These calculated values have been blurred a little, so none is exact.

Question: For I4mm BaSrTi2O6(100) [perovskite (110)] on F-43m AlSb(110), what is the conduction-band offset (BaSrTi₂O₆ minus AlSb) in approximate r2SCAN+rVV10 with HSE06 band edges? Answer: about -0.89 eV.
For the valence-band offset (Al₀.₁₈₇₅Ga₀.₈₁₂₅Sb minus GaSb) of the Al₀.₁₈₇₅Ga₀.₈₁₂₅Sb/GaSb interface, strained to AlAs₀.₀₆₂₅Sb₀.₉₃₇₅ (001), approximate HSE06 with spin–orbit coupling yields -0.26 eV.
In the case of Be in place of Ge or Si at the interface of Si0.5Ge0.5 on Si(111) (1.95×10¹⁴ per cm²) (remark: the alloy is an ordered stand-in), the energy change on moving the impurity from the main interface site to the Si site in the bulk of Si₀.₅Ge₀.₅ from approximate HSE06 is -0.05 eV.
Method: approximate r2SCAN+rVV10 with HSE06 band edges; property: conduction-band offset (Ca(OH)₂ minus PbFI); structure: Ca(OH)2 on PbFI; value: 2.97 eV.
At the approximate HSE06 level, the binding energy of the complex for neutral pair from neutral constituents (positive means attraction) for a complex of As replacing Si and Mg replacing Si in 4H-SiC is about 2.65 eV.
Result for Ta migration by the vacancy mechanism in Ru (P63/mmc, hcp, on Ru's site, paired with a vacancy of Ru), approximate r²SCAN level, formation energy ΔE_f per vacancy: 2.58 eV.
With exchange and correlation described by approximate r²SCAN, the lowest calculated energy vs. the NN pair (charge -2, separation 4.02 Å) for a complex of La replacing Hf and N replacing O in ordered Hf₀.₅Zr₀.₅O₂ (Pc, #7, ordered alloy structure) is 0.0 eV.
According to approximate r²SCAN, the change in the band offsets of In₀.₂₅Ga₀.₇₅N relative to GaN for the P-on-N substitutional defect at the interface of In₀.₂₅Ga₀.₇₅N on (0001)-oriented GaN (0.71×10¹⁴ cm⁻²) equals 0.0 eV.
